ML estimates for possibly hypothetical materials (not calculations):

Calculations on Zn3S2Se [Cc, #9] with ML-r²SCAN+rVV10 and r²SCAN yield a k²_max (thickness-shear mode) of 0.2 %.
With ML-r²SCAN+rVV10 and r²SCAN, we obtain for Rb2Rh2NpS6 [Cm] a k²_max (thickness-shear mode) of 0.7 %.
With ML-DFT (r2SCAN), we obtain for WTaLiO6 [R3, #146] a k²_max (thickness-shear mode) of 46.0 %.
With ML-DFT (r2SCAN), we obtain for CaBi2TeO6 [R3] a k²_max (thickness-shear mode) of 52.8 %.
Calculations on Co2Na3F7 [C2, #5] with ML-r²SCAN+U and HSE06 yield a k²_max (thickness-shear mode) of 0.3 %.
Calculations on Mo2CuMgYb4O12 [P1, #1] with ML-r²SCAN+U and HSE06 yield a k²_max (thickness-shear mode) of 1.0 %.
With ML-r²SCAN+rVV10 and r²SCAN, we obtain for RhIr2SBr7 [P3m1, #156] a k²_max (thickness-shear mode) of 0.2 %.
Calculations on SrTeO4 [Pmn2_1, #31] with ML-DFT (r2SCAN) yield a k²_max (thickness-shear mode) of 8.0 %.
Calculations on Y2SrS4 [I-42d, #122] with ML-r²SCAN+rVV10 and r²SCAN yield a k²_max (thickness-shear mode) of 3.0 %.
With ML-DFT (r2SCAN), we obtain for HgPtSe [Pca2_1, #29] a k²_max (thickness-shear mode) of 1.5 %.
With ML-DFT (r2SCAN), we obtain for Li4Be3P3O12Cl sodalite a k²_max (thickness-shear mode) of 0.5 %.
Calculations on Cd2Lu2O5 [Pm] with ML-DFT (r2SCAN) yield a k²_max (thickness-shear mode) of 2.4 %.